Surrogate-model predictions

compound; theory; remark; W_sep [J m⁻²]
orthorhombic Ba₃P₄(100) covered by orthorhombic CaAg(111); estimated r²SCAN+rVV10; this method failed a lab check: work of separation; 1.2
monoclinic YTaO₄(010) covered by antifluorite Na₂Te(110); estimated r²SCAN+rVV10; -; 0.5
AgMg(110) bonded to B₂O₃(011̄1); estimated r²SCAN+rVV10; this method failed a lab check: a work of adhesion's change between two substrates; 0.46
trigonal CaMg₂Sb₂(101̄1) covered by cubic RuAl(100); estimated r²SCAN+rVV10; this method failed a lab check: work of separation; 2.55
tetragonal CoPt(101) covered by rhombohedral HgIn(112̄0); estimated r²SCAN+rVV10; -; 2.26
Im-3m Li(110) on P4/nmm PbClF(001); estimated r²SCAN+rVV10; this method failed a lab check: work of separation; 1.01
I4/mcm TiSb2(101) on Fm-3m Co2MnSi(110); estimated r²SCAN+rVV10; -; 2.51
cubic Bi₂Sn₂O₇(110) covered by cubic PdCu₃(100); estimated r²SCAN+rVV10; this method failed a lab check: work of separation; 0.91
orthorhombic LaGaO₃(110) covered by tetragonal TiAl(101); estimated r²SCAN+rVV10; this method failed a lab check: work of separation; 2.04
orthorhombic CaAg(001) covered by rutile RuO₂(100); estimated r²SCAN+rVV10; -; 2.8
orthorhombic AlGaN₂(010) [wurtzite (10-10)] covered by trigonal Li₂ZrF₆(101̄0); estimated r²SCAN+rVV10; -; 1
cubic ZrOS(110) covered by perovskite NdScO₃(001); estimated r²SCAN+rVV10; -; 2